Estimated by a model fitted to DFT

We ran estimated r²SCAN+rVV10 on R-3m Ge4As2Te7(0001) on R-3 SbI3(0001) and found that its work of separation is 0.27 J m-2. When cubic LaRu2 (111) on top of MAX-phase Ti2GaN (0001) is calculated with estimated r²SCAN+rVV10, the work of separation is 3.06 J m-2. We ran estimated r²SCAN+rVV10 on monoclinic HfTe3 (001) on top of tetragonal Rb2HgO2 (101) (remark: this method failed a lab check: work of separation) and found that its work of separation is 0.26 J m-2. We ran estimated r²SCAN+rVV10 on tetragonal SnO2 (101) on top of chalcopyrite AgGaTe2 (110) and found that its work of separation is 0.73 J m-2. When B2 YAg (100) on top of α-CdP2 (100) is calculated with estimated r²SCAN+rVV10 (remark: this method failed a lab check: work of separation), the work of separation is 1.95 J m-2. When tetragonal Pd4Se (110) on top of monoclinic SrNb2O6 (010) is calculated with estimated r²SCAN+rVV10 (remark: this method failed a lab check: work of separation), the work of separation is 1.24 J m-2. We ran estimated r²SCAN+rVV10 on P42/mmc PtS(101) on P2/c InTaO4(11-1) and found that its work of separation is 1.19 J m-2. When tetragonal SnO2 (100) on top of tetragonal AlInP2 (100) [zincblende (110)] is calculated with estimated r²SCAN+rVV10, the work of separation is 1.78 J m-2.